Crystal	Method	Remark	Result
AlAs$_{1-x}$Sb$_x$ (x = 0.5)–In$_{0.0625}$Al$_{0.5625}$Ga$_{0.375}$As$_{0.5}$Sb$_{0.5}$ heterointerface on In$_{0.375}$Al$_{0.625}$As(110)	ML-HSE06 + SOC	this method failed a lab check	valence band offset E$_v$(AlAs$_{0.5}$Sb$_{0.5}$) − E$_v$(In$_{0.0625}$Al$_{0.5625}$Ga$_{0.375}$As$_{0.5}$Sb$_{0.5}$) -0.23 eV
In$_{0.25}$Ga$_{0.75}$As$_{0.125}$Sb$_{0.875}$–CdS$_{1-x}$Se$_x$ (x = 0.6875) heterointerface on GaSb(001)	ML-HSE06 + SOC	this method failed a lab check	valence band offset E$_v$(In$_{0.25}$Ga$_{0.75}$As$_{0.125}$Sb$_{0.875}$) − E$_v$(CdS$_{0.3125}$Se$_{0.6875}$) 1.50 eV
InAs–In$_x$Al$_{1-x}$As (x = 0.6875) heterointerface on ZnSe(001)	ML-HSE06 + SOC	this method failed a lab check	valence band offset E$_v$(InAs) − E$_v$(In$_{0.6875}$Al$_{0.3125}$As) 0.26 eV
InAs$_{1-x}$P$_x$ (x = 0.25)–In$_{0.0625}$Ga$_{0.9375}$As$_{0.4375}$Sb$_{0.5625}$ heterointerface on InP(001)	ML-HSE06 + SOC	this method failed a lab check	valence band offset E$_v$(InAs$_{0.75}$P$_{0.25}$) − E$_v$(In$_{0.0625}$Ga$_{0.9375}$As$_{0.4375}$Sb$_{0.5625}$) -0.45 eV
InAs/In0.0625Al0.9375As0.25Sb0.75 on In0.1875Ga0.8125Sb(110)	ML-HSE06 + SOC	this method failed a lab check	valence band offset E$_v$(InAs) − E$_v$(In$_{0.0625}$Al$_{0.9375}$As$_{0.25}$Sb$_{0.75}$) -0.14 eV
In$_x$Ga$_{1-x}$As (x = 0.3125)–Zn$_x$Mg$_{1-x}$Se (x = 0.5625) heterointerface on InP(001)	ML-HSE06 + SOC	this method failed a lab check	valence band offset E$_v$(In$_{0.3125}$Ga$_{0.6875}$As) − E$_v$(Zn$_{0.5625}$Mg$_{0.4375}$Se) 1.27 eV
Si–Si$_{0.3125}$Ge$_{0.625}$Sn$_{0.0625}$ heterointerface on Si$_{0.6875}$Ge$_{0.3125}$(001)	ML-HSE06 + SOC	this method failed a lab check	valence band offset E$_v$(Si) − E$_v$(Si$_{0.3125}$Ge$_{0.625}$Sn$_{0.0625}$) -0.72 eV
AlAs/In0.5625Al0.4375As on AlP0.625Sb0.375(001)	ML-HSE06 + SOC	this method failed a lab check	valence band offset E$_v$(AlAs) − E$_v$(In$_{0.5625}$Al$_{0.4375}$As) -0.41 eV
Cd$_x$Zn$_{1-x}$O (x = 0.125)–GaN heterointerface on GaN(0001)	ML-HSE06 + SOC	this method failed a lab check	valence band offset E$_v$(Cd$_{0.125}$Zn$_{0.875}$O) − E$_v$(GaN) 0.18 eV
In0.4375Ga0.5625As/Si0.6875Ge0.3125 on Si0.75Ge0.25(001)	ML-HSE06 + SOC	this method failed a lab check	valence band offset E$_v$(In$_{0.4375}$Ga$_{0.5625}$As) − E$_v$(Si$_{0.6875}$Ge$_{0.3125}$) 0.34 eV
Zn0.1875Cd0.125Mg0.6875S/MgS0.3125Se0.4375Te0.25 on In0.375Ga0.625As(001)	ML-HSE06 + SOC	this method failed a lab check	valence band offset E$_v$(Zn$_{0.1875}$Cd$_{0.125}$Mg$_{0.6875}$S) − E$_v$(MgS$_{0.3125}$Se$_{0.4375}$Te$_{0.25}$) -0.99 eV
In$_x$Ga$_{1-x}$As (x = 0.8125)–InAs heterointerface on In$_{0.25}$Ga$_{0.75}$As(001)	ML-HSE06 + SOC	this method failed a lab check	valence band offset E$_v$(In$_{0.8125}$Ga$_{0.1875}$As) − E$_v$(InAs) -0.06 eV
InAs$_{1-x}$P$_x$ (x = 0.125)–In$_x$Al$_{1-x}$As (x = 0.375) heterointerface on InP(001)	ML-HSE06 + SOC	this method failed a lab check	valence band offset E$_v$(InAs$_{0.875}$P$_{0.125}$) − E$_v$(In$_{0.375}$Al$_{0.625}$As) 0.36 eV
In$_x$Al$_{1-x}$As (x = 0.875)–AlAs heterointerface on InP(001)	ML-HSE06 + SOC	this method failed a lab check	valence band offset E$_v$(In$_{0.875}$Al$_{0.125}$As) − E$_v$(AlAs) 0.43 eV
In$_x$Ga$_{1-x}$As (x = 0.5625)–In$_{0.0625}$Al$_{0.9375}$As$_{0.75}$P$_{0.25}$ heterointerface on GaAs(001)	ML-HSE06 + SOC	this method failed a lab check	valence band offset E$_v$(In$_{0.5625}$Ga$_{0.4375}$As) − E$_v$(In$_{0.0625}$Al$_{0.9375}$As$_{0.75}$P$_{0.25}$) 0.81 eV
In$_x$Ga$_{1-x}$As (x = 0.0625)–GaAs$_{0.8125}$P$_{0.0625}$Sb$_{0.125}$ heterointerface on GaAs(001)	ML-HSE06 + SOC	this method failed a lab check	valence band offset E$_v$(In$_{0.0625}$Ga$_{0.9375}$As) − E$_v$(GaAs$_{0.8125}$P$_{0.0625}$Sb$_{0.125}$) -0.16 eV